Estimates, from a fitted model

# ML-estimated energy gap [electronvolts]; ML-estimated volume per atom [Å³]; ML-estimated thermal conductivity [W/(m K)]; ML-estimated bulk modulus K [GPa]; ML-estimated Debye θ [K]
HgK3Li3Mo3O13: 3.73 15.97 1.1 35.6 260
Cd0.13Ca0.87O: 5.38 13.76 5.6 117 570
ZnPH6NO5: 5.79 9.26 1.0 32.2 390
NaAsSeO6: 4.30 11.81 4.9 71 430
Bi0.6Pr0.4VO4: 2.50 14.13 1.7 95 330
NaZn0.7Pd0.3Fe2P3O12: 2.16 11.98 3.5 91 510
Sb2Se7: 1.35 27.7 1.0 20.2 160
BaSeF: 2.10 24.5 1.5 43.0 230
KCu2BBr2O3: 2.86 19.24 2.2 27.0 210
BaCs2TiS4: 3.04 32.8 0.8 22.5 170
Fe1.25Ga0.75O3: 2.12 10.47 8 190 590
Ia-3 Tl2Se3: 1.08 28.3 0.52 22.7 120
ZnZrPBr2N3: 3.22 18.67 3.1 48.5 280
NaInS1.15Se0.85: 2.62 22.4 1.5 45.6 260
K4Ti3La6O17: 4.07 15.59 1.8 85 390
Pa-3 NiSe1.84Te0.08: 0.30 17.80 2.9 82 300
Ba2La4BeHg2O11: 3.45 15.68 1.2 106 300
Ge0.6Si0.4Te2: 0.62 31.7 1.3 22.0 160
Nd3GaCoTe7: 0.50 29.2 0.8 45.0 200
BaFeRbTe3: 0.76 37.2 0.8 19.9 150
Hg0.94Ba2Cu0.96Ag0.04O4.08: 1.50 17.97 2.0 73 250
C2/m Ga0.99Al0.01S2: 2.74 22.6 3.5 28.6 260
InS3: 2.19 22.7 2.0 29.6 220
Ba2CaCrS6: 1.22 24.4 1.0 48.3 260